Values estimated by a neural network for real and hypothetical materials (not first-principles results):

The (10-10) surface of hexagonal silver(I) bromide (AgBr) [P6_3mc] was studied in an ML model of the study of adsorption in HSE06+D4 (starting from r²SCAN's structures), where its adsorption energy ΔE_H calculated with HSE06+D4 equals 1.4 eV.
Within ML-RPBE, the (001) surface of Sr2Y2In [Immm] is found to have a N adsorption energy (RPBE) of -1.8 eV.
Within ML-RPBE, the (101) surface of tetragonal TmHfN2 [I4_1/amd] is found to have a Cl adsorption energy (RPBE) of -2.7 eV.
The (111) surface of cubic Ti4PAl5 [Ia-3] was studied in ML-RPBE, where its O adsorption energy (RPBE) equals -2.2 eV.
Within ML-RPBE, the (21-30) surface of GaIrSe3 [P-3m1] is found to have a ΔE_H2O* (RPBE) of -0.6 eV.
Within ML-r2SCAN meta-GGA, the (100) surface of tetragonal Ni2Cu2Zn3Sn [P-4m2] is found to have a DFT-r2SCAN adsorption energy of atomic fluorine of -0.7 eV.
The (001) surface of tetragonal SrPdGe3 [I4mm] was studied in ML-RPBE, where its ΔE_OH* (RPBE) equals -1.0 eV.
Within an ML model of the study of adsorption in HSE06 (starting from r²SCAN's structures), the (210) surface of Co3Ni7Se11 [P42/m] is found to have an Ead of C using HSE06 of 3.6 eV.